Estimated by a model fitted to DFT

Calculations on a vacancy–molybdenum defect pair (V_Ga–Mo_Ga) in beta-gallium(III) oxide (space group C2/m) with surrogate HSE (remark: shallow levels aren't counted) yield a (2+/+) level relative to the valence band maximum of 0.95 eV.
With ML-estimated HSE, we obtain for a lithium–titanium defect pair (Li_i–Ti_Zn) in zinc(II) oxide (remark: shallow levels aren't counted) a (3+/2+) level relative to the valence band maximum of 1.86 eV.
With ML-estimated HSE, we obtain for an oxygen–silicon defect pair (O_i–Si_In) in IGZO (space group P2/m) (an ordered alloy) (remark: shallow levels aren't counted) a (+/−) level relative to the valence band maximum of 2.4 eV.
With surrogate HSE, we obtain for a vacancy–silver defect pair (V_Si–Ag_Si) in β-silicon nitride (remark: shallow levels aren't counted) a (0/−) level relative to the valence band maximum of 1.16 eV.
Calculations on a molybdenum–carbon defect pair (Mo_Zr–C_O) in m-zirconium dioxide with estimated HSE (remark: shallow levels aren't counted) yield a (8+/6+) level relative to the valence band maximum of 1.68 eV.
Calculations on a nitrogen–fluorine defect pair (N_i–F_i) in 4H-silicon carbide with ML-HSE (remark: shallow levels aren't counted) yield a (0/−) level relative to the valence band maximum of 2.01 eV.
With surrogate HSE, we obtain for an aluminum divacancy (V_Al–V_Al) in aluminum nitride (remark: shallow levels aren't counted) a (2−/3−) level relative to the valence band maximum of 3.07 eV.
With ML-HSE, we obtain for a hafnium–beryllium defect pair (Hf_Y–Be_Y) in cubic yttria (remark: shallow levels aren't counted) a (+/0) level relative to the valence band maximum of 1 eV.
With ML-estimated HSE, we obtain for interstitial H next to interstitial Mn in rutile GeO2 (space group P42/mnm) (remark: shallow levels aren't counted) a (2+/+) level relative to the valence band maximum of 2.84 eV.
Calculations on a tantalum–magnesium defect pair (Ta_Hf–Mg_Zr) in HZO (space group Pc) (an ordered alloy) with surrogate HSE (remark: shallow levels aren't counted) yield a (2+/+) level relative to the valence band maximum of 0.63 eV.
With surrogate HSE, we obtain for a zirconium–iodine defect pair (Zr_Si–I_O) in alpha-quartz silicon dioxide (space group P3_221) (remark: shallow levels aren't counted) a (3+/2+) level relative to the valence band maximum of 0.52 eV.
Calculations on Mo on Ca's site next to interstitial Ni in CaF2 (space group Fm-3m) with surrogate HSE (remark: shallow levels aren't counted) yield a (2−/3−) level relative to the valence band maximum of 9.41 eV.
Calculations on a titanium–scandium defect pair (Ti_Si–Sc_Si) in zircon-type hafnium orthosilicate with surrogate HSE (remark: shallow levels aren't counted) yield a (2+/+) level relative to the valence band maximum of 0.08 eV.
With estimated HSE, we obtain for a nitrogen–bromine defect pair (N_O–Br_O) in m-hafnia (remark: shallow levels aren't counted) a (3+/2+) level relative to the valence band maximum of 1.38 eV.
Calculations on a zirconium–beryllium defect pair (Zr_In–Be_In) in bixbyite indium(III) oxide (space group Ia-3) with ML-predicted HSE (remark: shallow levels aren't counted) yield a (+/0) level relative to the valence band maximum of 0.82 eV.
Calculations on a lithium–germanium defect pair (Li_i–Ge_Ga) in gallium(III) nitride with ML-estimated HSE (remark: shallow levels aren't counted) yield a (2+/0) level relative to the valence band maximum of 3.19 eV.
Calculations on a chlorine–molybdenum defect pair (Cl_i–Mo_Ga) in gallium(III) arsenide with ML-estimated HSE (remark: shallow levels aren't counted) yield a (2+/+) level relative to the valence band maximum of 0.29 eV.
Calculations on a scandium–aluminum defect pair (Sc_Si–Al_Si) in sinoite (disilicon dinitride oxide) with ML-estimated HSE (remark: shallow levels aren't counted) yield a (+/0) level relative to the valence band maximum of 0.23 eV.
With ML-predicted HSE, we obtain for O on C's site next to interstitial Ni in C (space group Fd-3m) (remark: shallow levels aren't counted) a (−/2−) level relative to the valence band maximum of 4.9 eV.
With ML-estimated HSE, we obtain for a sodium–lithium defect pair (Na_i–Li_i) in silicon (remark: shallow levels aren't counted) a (2+/0) level relative to the valence band maximum of 0.98 eV.
With ML-predicted HSE, we obtain for a silicon–gallium defect pair (Si_O–Ga_Ti) in anatase titania (remark: shallow levels aren't counted) a (3+/+) level relative to the valence band maximum of 3.11 eV.
With surrogate HSE, we obtain for a zirconium–sodium defect pair (Zr_Al–Na_Al) in α-aluminum oxide (space group R-3c) (remark: shallow levels aren't counted) a (2+/+) level relative to the valence band maximum of 0.2 eV.
With ML-estimated HSE, we obtain for a vacancy–boron defect pair (V_Zr–B_Si) in zirconium orthosilicate (space group I4_1/amd) (remark: shallow levels aren't counted) a (−/3−) level relative to the valence band maximum of 1.92 eV.
With surrogate HSE, we obtain for a lanthanum–beryllium defect pair (La_Sn–Be_Sn) in rutile stannic oxide (remark: shallow levels aren't counted) a (0/−) level relative to the valence band maximum of 1.21 eV.